Surrogate-model predictions:

Calculations on Sr3PbO4 in I-43m with ML-HSE06 hybrid DFT yield an estimated energy gap of 3.2 eV.

With ML-HSE06 hybrid DFT, we obtain for ordered Rb0.25K0.75NbO3 in Im-3m an estimated energy gap of 3.0 eV.